Estimated by a model fitted to DFT

Formula, Method, Remark, Result
trigonal silicon ditelluride (011̄1)/cubic cobalt disilicide (111) interface, ML-r2SCAN+rVV10, -, work of interfacial separation 1.16 J/m²
Pm-3m BaMoO3(100) on Cmcm VB(010), ML-r2SCAN+rVV10, -, work of interfacial separation 4.1 J/m²
orthorhombic bismuth trifluoride (100)/tetragonal copper gallium sulfide (110) interface, ML-r2SCAN+rVV10, -, work of interfacial separation 0.65 J/m²
AlB2-type ytterbium disilicide (112̄0)/tetragonal K₂MgH₄(001) interface, ML-r2SCAN+rVV10, this method failed a lab check: work of separation, work of interfacial separation 0.53 J/m²
interface between cobalt(0001) and Si-terminated pentatungsten trisilicide (110), ML-r2SCAN+rVV10, "this method has passed no lab check, and failed one on pairs that react", work of separation (WoS) 4.2 J/m²
cubic scandium arsenide (100)/tetragonal copper indium sulfide (101) interface, ML-r2SCAN+rVV10, this method failed a lab check: work of separation, work of interfacial separation 0.64 J/m²
P-6m2 WN(10-10) on P-421c Pd4S(110), ML-r2SCAN+rVV10, -, work of interfacial separation 2 J/m²
marcasite-type nickel diantimonide (010)/cubic YIr₂(111) interface, ML-r2SCAN+rVV10, -, work of interfacial separation 2.34 J/m²
cubic FeNi₃(110)/monoclinic Cu₂SiS₃(010) interface, ML-r2SCAN+rVV10, this method failed a lab check: work of separation, work of interfacial separation 2.75 J/m²
rhombohedral diyttrium carbide (101̄4)/monoclinic Ta₆S(001) interface, ML-r2SCAN+rVV10, -, work of interfacial separation 2.93 J/m²
fcc rhodium(111)/CsCl-type thallium chloride (100) interface, ML-r2SCAN+rVV10, this method failed a lab check: work of separation, work of interfacial separation 0.78 J/m²
cubic SrMg(111)/ε-GaSe(0001) interface, ML-r2SCAN+rVV10, this method failed a lab check: work of separation, work of interfacial separation 0.65 J/m²
L10 NbIr(100)/orthorhombic CsS(011) interface, ML-r2SCAN+rVV10, this method failed a lab check: work of separation, work of interfacial separation 1.63 J/m²
Pm-3m TiRu(100) on R-3m Sb(01-15), ML-r2SCAN+rVV10, -, work of interfacial separation 3.11 J/m²
interface between hafnium(0001) and yttrium fluoride (001), ML-r2SCAN+rVV10, this method failed a lab check: a work of adhesion's change between two substrates, work of separation (WoS) 1.35 J/m²
Immm Nb3B4(001) on Pnma Pt2Ge3(001), ML-r2SCAN+rVV10, -, work of interfacial separation 3.53 J/m²
fcc platinum(111)/β-PbF₂(111) interface, ML-r2SCAN+rVV10, this method failed a lab check: work of separation, work of interfacial separation 0.78 J/m²
cubic Laves phase ScNi₂(111)/orthorhombic Hf₃AlN(001) interface, ML-r2SCAN+rVV10, -, work of interfacial separation 3.95 J/m²
rock-salt indium monotelluride (110)/CrB-type tantalum monoboride (010) interface, ML-r2SCAN+rVV10, -, work of interfacial separation 2.79 J/m²
monoclinic yttrium disilicate (110)/half-Heusler HoAuSn(110) interface, ML-r2SCAN+rVV10, -, work of interfacial separation 1.26 J/m²
cubic germanium(100)/cubic ScPtSb(100) interface, ML-r2SCAN+rVV10, -, work of interfacial separation 1.65 J/m²
hexagonal magnesium(0001)/body-centered tetragonal indium(001) interface, ML-r2SCAN+rVV10, -, work of interfacial separation 1.13 J/m²
cubic Mo₃Ge(100)/cubic erbium antimonide (100) interface, ML-r2SCAN+rVV10, -, work of interfacial separation 2.16 J/m²
tetragonal strontium molybdate (001)/rosiaite-type lead metaantimonate (101̄2) interface, ML-r2SCAN+rVV10, -, work of interfacial separation 0.86 J/m²
cubic yttrium dodecaboride (100)/orthorhombic hafnium monosilicide (210) interface, ML-r2SCAN+rVV10, -, work of interfacial separation 3.45 J/m²
tetragonal Th₂N₂Te(103)/orthorhombic tin monosulfide (100) interface, ML-r2SCAN+rVV10, -, work of interfacial separation 0.61 J/m²
Im-3m V(110) on Fd-3m Ti2C(110), ML-r2SCAN+rVV10, -, work of interfacial separation 4.55 J/m²
P63/mmc Ti3Al(0001) on R-3 In6WO12(0001), ML-r2SCAN+rVV10, this method failed a lab check: work of separation, work of interfacial separation 3.63 J/m²
interface between strontium(111) and yttrium disilicate (110), ML-r2SCAN+rVV10, this method failed a lab check: a work of adhesion's change between two substrates, work of separation (WoS) 0.81 J/m²
tetragonal Hf₃Si₂(110)/bcc sodium(110) interface, ML-r2SCAN+rVV10, -, work of interfacial separation 1.49 J/m²
hexagonal zinc oxide (101̄0)/orthorhombic magnesium orthosilicate (100) interface, ML-r2SCAN+rVV10, -, work of interfacial separation 1.44 J/m²
cubic cadmium fluoride (111)/hexagonal lithium phosphide (0001) interface, ML-r2SCAN+rVV10, -, work of interfacial separation 0.82 J/m²